According to ML-r2SCAN, monoclinic MgLuB5O10 (space group P21/c) has a formation energy per atom of -2.9 eV per atom.
At the ML-r2SCAN level, tetragonal Al2Ru2CoMnTi2 (space group P-4m2) shows a formation energy per atom of -0.7 eV per atom.
At the ML-r2SCAN level, trigonal CuPt2Si2 (space group P-3m1) shows a formation energy per atom of -0.4 eV per atom.
At the ML-r2SCAN level, monoclinic Sn31VO64 (space group C2) shows a formation energy per atom of -1.8 eV per atom.
At the ML-r2SCAN+U level, tetragonal VZrYO6 (space group P42nm) shows a formation energy per atom of -3.2 eV per atom.
According to ML-r2SCAN, orthorhombic Cr2NbNpS5 (space group Cmmm) has a formation energy per atom of -1.3 eV per atom.
According to ML-r2SCAN, NaZr8TaGe8Sb2 (space group R-3m) has a formation energy per atom of -0.7 eV per atom.
According to ML-r2SCAN, orthorhombic ScCuPbS3 (space group Cmcm) has a formation energy per atom of -1.2 eV per atom.
At the ML-r2SCAN level, triclinic AlGaYDyO6 (space group P-1) shows a formation energy per atom of -3.3 eV per atom.
According to ML-r2SCAN, Ca2Y2TeS4 (space group Pm-3m) has a formation energy per atom of -2.2 eV per atom.
According to ML-r2SCAN+rVV10, orthorhombic SnAs2SeS6 (space group Fdd2) has a formation energy per atom of -0.2 eV per atom.
At the ML-r2SCAN level, La3Ti3Fe6Ir4Rh20 (space group P4/mmm) shows a formation energy per atom of -0.4 eV per atom.
According to ML-r2SCAN, cubic HfNbVTi (space group F-43m) has a formation energy per atom of 0.0 eV per atom.
At the ML-r2SCAN+rVV10 level, monoclinic Pb4Hg3In12I12Cl8 (space group C2/m) shows a formation energy per atom of -0.7 eV per atom.
At the ML-r2SCAN+U level, orthorhombic Ac3S2MnO9 (space group Fmm2) shows a formation energy per atom of -2.8 eV per atom.
According to ML-r2SCAN, tetragonal Co8CdTa10P10 (space group I4/mmm) has a formation energy per atom of -0.7 eV per atom.